Machine-learning estimates, not calculations

monoclinic ZrO2, substitutional Mo on the Zr sublattice paired with a N_O substitution by estimated HSE06 -> neutral binding energy 2.44 eV
zinc-blende BAs, one Be atom in place of a host B atom with Mg at a site normally held by B as its nearest neighbour by ML-HSE06 -> E_B (neutral) 0.18 eV
cubic GaAs, Cu_Ga-Mn_i pair by estimated HSE06 -> binding energy (positive if they attract) (Fermi level at the conduction band's bottom) 0.57 eV
2H-AlN, nearest-neighbor pair of a Sr atom occupying an Al site and O substituting for N by ML-HSE06 -> charge-conserving binding energy for O_N(+1) + Sr_Al(0) → O_N–Sr_Al(+1) 1.08 eV